Surrogate-model predictions for known or invented materials (not first-principles results)

| Crystal | Functional | Remark | Electron barrier [eV] |
|---|---|---|---|
| hexagonal AuSn (0001)/orthorhombic KO (111) interface | ML-r²SCAN+rVV10 with HSE06 band edges | this method failed a lab check | 3.11 |
| hexagonal Mg (10-11)/tetragonal CdAs2 (100) interface | ML-r²SCAN+rVV10 with HSE06 band edges | this method failed a lab check | 0.01 |
| cubic Sc3InN (111)/hexagonal ZnO (10-10) interface | ML-r²SCAN+rVV10 with HSE06 band edges | this method failed a lab check | -0.16 |
| rhombohedral Ti8C5 (01-12)/orthorhombic Bi2TeO5 (100) interface | ML-r²SCAN+rVV10 with HSE06 band edges | this method failed a lab check | 0.99 |
| Pm-3m TmTl(110) on P4/nmm LaSF(001) | ML-r²SCAN+rVV10 with HSE06 band edges | this method failed a lab check; 4f levels left out | -0.37 |
| Cmcm Pd3Te2(110) on P63/mmc WS2(0001) | ML-r²SCAN+rVV10 with HSE06 band edges | this method failed a lab check | 0.72 |
| trigonal TiTe2 (0001)/hexagonal CdSe (10-10) interface | ML-r²SCAN+rVV10 with HSE06 band edges | this method failed a lab check | 0.53 |
| rhombohedral Bi (0001)/rhombohedral TlBiS2 (10-14) interface | ML-r²SCAN+rVV10 with HSE06 band edges | this method failed a lab check | -0.24 |
| rhombohedral PdCoO2 (01-12)/tetragonal Sr4As2O (001) interface | ML-r²SCAN+rVV10 with HSE06 band edges | this method failed a lab check | 1.16 |
| Fm-3m Ag(111) on F-43m LuNiSb(110) | ML-r²SCAN+rVV10 with HSE06 band edges | this method failed a lab check | 0.26 |
| Fm-3m TiN(100) on Pnma Sr2Sn(100) | ML-r²SCAN+rVV10 with HSE06 band edges | this method failed a lab check | 0.41 |
| Fm-3m Cu(100) on P3221 SiO2(01-11) | ML-r²SCAN+rVV10 with HSE06 band edges | this method failed a lab check | 3.61 |
| cubic FeNi3 (100)/tetragonal Zr3GeO8 (001) interface | ML-r²SCAN+rVV10 with HSE06 band edges | this method failed a lab check | 1.55 |
| cubic AcH2 (111)/HgS (10-10) (P6_3mc) interface | ML-r²SCAN+rVV10 with HSE06 band edges | this method failed a lab check | -0.65 |
| I4/mcm Fe2B(001) on I-4 ZnGa2S4(100) | ML-r²SCAN+rVV10 with HSE06 band edges | this method failed a lab check | 1.89 |
| C49 ZrSi2 (001)/cubic GaN (111)A interface | ML-r²SCAN+rVV10 with HSE06 band edges | this method failed a lab check | 0.79 |
| cubic Ir (110)/hexagonal InN (10-10) interface | ML-r²SCAN+rVV10 with HSE06 band edges | this method failed a lab check | -0.61 |
| orthorhombic NiGe (101)/rock-salt MgO (100) interface | ML-r²SCAN+rVV10 with HSE06 band edges | this method failed a lab check | 3.53 |
| Fm-3m Ag(111) on Fddd RuAl2(001) | ML-r²SCAN+rVV10 with HSE06 band edges | this method failed a lab check | 0.79 |
| fcc Co (110)/cubic MgAl2O4 (110) interface | ML-r²SCAN+rVV10 with HSE06 band edges | this method failed a lab check | 3.31 |
| hexagonal Be (10-11)/trigonal Sm2O2Se (01-11) interface | ML-r²SCAN+rVV10 with HSE06 band edges | this method failed a lab check; 4f levels left out | 1.00 |
| monoclinic HfTe3 (001)/SiC (110) (F-43m) interface | ML-r²SCAN+rVV10 with HSE06 band edges | this method failed a lab check | 0.76 |
| α-Ti3SiC2 (0001)/rhombohedral KYS2 (10-14) interface | ML-r²SCAN+rVV10 with HSE06 band edges | this method failed a lab check | 0.20 |
| Fm-3m Cu(111) on P21 Te2O5(001) | ML-r²SCAN+rVV10 with HSE06 band edges | this method failed a lab check | 0.52 |
| body-centered tetragonal In (101)/cubic TiPtSn (100) interface | ML-r²SCAN+rVV10 with HSE06 band edges | this method failed a lab check | 0.61 |
| Fd-3m LuRh2(111) on F-43m CdS(111)A | ML-r²SCAN+rVV10 with HSE06 band edges | this method failed a lab check | 0.09 |
| bcc W (110)/tetragonal Pr2O2Te (103) interface | ML-r²SCAN+rVV10 with HSE06 band edges | this method failed a lab check; 4f levels left out | 0.75 |
| Pnma Ni2Si(101) on Fm-3m PbS(100) | ML-r²SCAN+rVV10 with HSE06 band edges | this method failed a lab check | -0.05 |
| cubic Nb3Al2C (110)/α-BaCu2S2 (101) interface | ML-r²SCAN+rVV10 with HSE06 band edges | this method failed a lab check | 0.92 |
| cubic Ir (110)/trigonal SrMg2Bi2 (0001) interface | ML-r²SCAN+rVV10 with HSE06 band edges | this method failed a lab check | 0.41 |
| hexagonal Pt2Ge (11-21)/tetragonal TlInTe2 (110) interface, coincidence cell 2 | ML-r²SCAN+rVV10 with HSE06 band edges | this method failed a lab check | 0.29 |
| fcc Al (100)/Na2PtC2 (10-10) (P-3m1) interface | ML-r²SCAN+rVV10 with HSE06 band edges | this method failed a lab check | 0.46 |